{"compound": "P-4m2 InGaSb2(100) [zincblende (110)] on Fm-3m Cu(111)", "method": "ML-r²SCAN+rVV10", "remark": "this method failed a lab check", "work of separation [J/m²]": 1.7}
{"compound": "KN3(112) covered by Ni3S2(10-11)", "method": "ML-r²SCAN+rVV10", "remark": "this method failed a lab check", "work of separation [J/m²]": 0.5}
{"compound": "SrSi6N8(100) covered by PtTe2(0001), fit 3", "method": "ML-r²SCAN+rVV10", "remark": "this method failed a lab check", "work of separation [J/m²]": 0.5}
{"compound": "NaErS2(10-14) covered by ScB2(10-11)", "method": "ML-r²SCAN+rVV10", "remark": "this method failed a lab check", "work of separation [J/m²]": 1.0}
{"compound": "WSi2(001) covered by SrS(100)", "method": "ML-r²SCAN+rVV10", "remark": "this method failed a lab check", "work of separation [J/m²]": 0.8}
{"compound": "Ba3As2O8(0001) covered by Rb2O(111)", "method": "ML-r²SCAN+rVV10", "remark": "this method failed a lab check", "work of separation [J/m²]": 0.7}
{"compound": "TmN(100) covered by Sr3V2O8(0001)", "method": "ML-r²SCAN+rVV10", "remark": "this method failed a lab check", "work of separation [J/m²]": 0.8}
{"compound": "Ca2GeO4(101) covered by Sb2Te3(0001)", "method": "ML-r²SCAN+rVV10", "remark": "this method failed a lab check", "work of separation [J/m²]": 0.4}
{"compound": "Cu2ZnSnS4(100) covered by Ir3Si(001)", "method": "ML-r²SCAN+rVV10", "remark": "this method failed a lab check", "work of separation [J/m²]": 2.7}
{"compound": "V2AlC(0001) covered by tetragonal MoO2(100)", "method": "ML-r²SCAN+rVV10", "remark": "this method failed a lab check", "work of separation [J/m²]": 4.1}
{"compound": "Cmc21 Gd3GaO6(110) on R-3c Ga2O3(01-12), fit 2", "method": "ML-r²SCAN+rVV10", "remark": "this method failed a lab check", "work of separation [J/m²]": 1.7}
{"compound": "Mo2N(100) covered by SrNb2O6(010)", "method": "ML-r²SCAN+rVV10", "remark": "this method failed a lab check", "work of separation [J/m²]": 1.9}